Im-3m Mo(110) on P-421m BaSe3(001) by ML-r2SCAN+rVV10 with HSE06 band edges (remark: this method failed a lab check) → barrier height ΦBn 0.8 eV
P63/mmc Ti2GaC(0001) on Pbca HfO2(011), fit 4 by ML-r2SCAN+rVV10 with HSE06 band edges (remark: this method failed a lab check) → barrier height ΦBn 1.0 eV
P63/mmc Ti2AlN(0001) on I4/mmm Sr4As2O(001) by ML-r2SCAN+rVV10 with HSE06 band edges (remark: this method failed a lab check) → barrier height ΦBn -0.2 eV
Fm3̄m Ir (100)/P4̄m2 InGaP₂ (001) [zincblende (100)] by ML-r2SCAN+rVV10 with HSE06 band edges (remark: this method failed a lab check) → barrier height ΦBn 0.9 eV
Fm-3m Ca(100) on P21/m ZrS3(001) by ML-r2SCAN+rVV10 with HSE06 band edges (remark: this method failed a lab check) → barrier height ΦBn 0.0 eV
Pnma Fe₃C (110)/Fm3̄m YN (100) by ML-r2SCAN+rVV10 with HSE06 band edges (remark: this method failed a lab check) → barrier height ΦBn -0.1 eV
Fm3̄m LaS (100)/R3̄m Sb₂Te₃ (0001) by ML-r2SCAN+rVV10 with HSE06 band edges (remark: this method failed a lab check) → barrier height ΦBn -0.4 eV
I4₁md NbP (001)/Fm3̄m CdF₂ (111) by ML-r2SCAN+rVV10 with HSE06 band edges (remark: this method failed a lab check) → barrier height ΦBn 0.2 eV
Pm3̄m NdZn (110)/Fm3̄m Cs₂GeF₆ (111) by ML-r2SCAN+rVV10 with HSE06 band edges (remark: this method failed a lab check; 4f levels left out) → barrier height ΦBn 0.7 eV
Cmcm TaB(010) on Fm-3m PbTe(100) by ML-r2SCAN+rVV10 with HSE06 band edges (remark: this method failed a lab check) → barrier height ΦBn -0.2 eV
P6̄m2 WC (112̄0)/F4̄3m ZnS (111)A by ML-r2SCAN+rVV10 with HSE06 band edges (remark: this method failed a lab check) → barrier height ΦBn 1.4 eV
Pnma Ru₂Si (001)/R3̄c Al₂O₃ (0001) by ML-r2SCAN+rVV10 with HSE06 band edges (remark: this method failed a lab check) → barrier height ΦBn 4.7 eV
Cmcm NbB (001)/C2/m Ga₂O₃ (100) by ML-r2SCAN+rVV10 with HSE06 band edges (remark: this method failed a lab check) → barrier height ΦBn 0.1 eV
P6̄m2 WN (101̄0)/Pnnm RuP₂ (101) by ML-r2SCAN+rVV10 with HSE06 band edges (remark: this method failed a lab check) → barrier height ΦBn 0.3 eV
Fm3̄m HfN (100)/Fm3̄m PtO (100) by ML-r2SCAN+rVV10 with HSE06 band edges (remark: this method failed a lab check) → barrier height ΦBn 1.0 eV
I4₁md NbAs (001)/R3̄ BiI₃ (011̄2) by ML-r2SCAN+rVV10 with HSE06 band edges (remark: this method failed a lab check) → barrier height ΦBn 0.7 eV